# Predictions of a model fitted to DFT for known or invented materials (not first-principles results)

We ran ML-HSE06 + SOC on In0.125Ga0.875As/Al0.375Ga0.625As0.25P0.75 on AlAs(110) and found that its estimated bandgap of Al0.375Ga0.625As0.25P0.75 is 1.88 eV.
When In0.3125Ga0.6875As/In0.5625Al0.25Ga0.1875As on In0.75Al0.25As(001) is calculated with ML-HSE06 + SOC, the estimated bandgap of In0.5625Al0.25Ga0.1875As is 0.85 eV.